All values below are estimates from a machine-learned model of what the named method would give, not calculations or measurements. Some random noise has been added.

Next is a vacancy with three Bi on neighbouring lattice sites in silicon with an interstitial Zr atom attached, where surrogate HSE06 puts the trap binding energy (last interstitial only, all species neutral, positive if trapped) at 1.51 eV.
The surrogate HSE06 data give the pair binding strength (energy by which the neutral pair lies below its separate neutral constituents) for a complex of the Pd_Ge substitutional defect and the Cd-on-Ge substitution at nearest-neighbour separation in germanium as 1.0 eV.
The surrogate r2SCAN+rVV10 value of the relaxed film-substrate work of separation for W(110) in contact with RhSi(001) (FeSi structure) across an interface containing S impurities at 1.1e15 cm⁻² (remark: this method has passed no lab check, and failed one on pairs that react) is 1.0 J/m².
Going by surrogate r2SCAN, the segregation energy per dopant atom for the NiSi2/Si(110) heterointerface hosting the Se_Si substitutional defect (remark: an idealized interface) should be about -1.46 eV.
Estimated defect-defect binding energy for vanadium substituting for Mg and an extra C atom between lattice sites on neighbouring sites in MgO (Fm-3m) (remark: all defects neutral) (surrogate HSE06): about 5.4 eV.
Evaluating the pair dissociation energy (energy needed to split the neutral pair into isolated neutral defects) for a single Zn interstitial with the Cr-on-Ge substitution as its nearest neighbour in Ge (Fd-3m) with surrogate HSE06 gives 2.18 eV.
Next is the Sn(100)/scheelite-type HfGeO4(001) boundary decorated with N at an areal density of 5.3 nm^-2 (remark: this method failed a lab check: a work of adhesion's change between two substrates), where surrogate r2SCAN+rVV10 puts the work of separation at about 0.4 J/m².
The short answer is that the surrogate HSE06 pair binding energy for the Ru interstitial as a nearest neighbour of Al at an interstitial site in silicon (remark: all defects neutral) is about 0.7 eV.
For the Cl_O substitutional defect and one Na atom in place of a host Ga atom on neighbouring sites in Ga2O3 (C2/m), the surrogate HSE06 neutral-pair binding energy (positive when the pair is more stable than its separate neutral parts) is 4.1 eV.
Question: For ZnS containing a single Br atom replacing S and the Te-on-S substitution as nearest neighbours (remark: all defects neutral), what is the pair binding energy in surrogate HSE06? Answer: 0.25 eV.
Surrogate HSE06 | a pair of adjacent defects in InGaZnO4 comprising the B interstitial and the Ta_i defect | defect-pair binding energy (all species neutral, positive for attraction) | about -0.2 eV
The surrogate HSE06 functional places the pair binding energy (neutral charge states, negative if unbound) for substitutional Te on the O site adjacent to Se at a site normally held by O in monoclinic HfO2 at 0.8 eV.
The surrogate HSE06 total cluster binding energy for a monovacancy with one N and one S substituted in its first shell in silicon (remark: all defects neutral) is about 5.4 eV.
According to surrogate r2SCAN, the segregation energy (final minus initial energy as the dopant leaves the semiconductor interior for the best interface site) for interstitial Na at the plane of contact between amorphous SiO2 and Ge(001) (remark: an idealized interface; a learned potential made the glass) equals -3.79 eV.
As for an interface holding an amount of B equivalent to 1/2 ML between Ag(111) and N-ended Ta2N(11-21) (ε-Fe2N structure) (remark: this method has passed no lab check, and failed one on pairs that react), the relaxed work of adhesion with surrogate r2SCAN+rVV10 comes out at about 1.3 J/m2.
For a system consisting of F at a site normally held by O with substitutional C on the O site as its nearest neighbour in wurtzite BeO, the surrogate HSE06 neutral complex binding energy is 4.8 eV.
